These calculated values have been blurred a little, so none is exact

## HfZrO4 (space group Pc), La at a Zr site paired with a Sr atom occupying a Hf site, an ordered alloy
approximate HSE06 results
remark: the host may rearrange around La_Zr–Sr_Hf(+2); the host may rearrange around La_Zr–Sr_Hf(+1)
energy of the +2/+1 transition below the conduction band bottom: 5.4 eV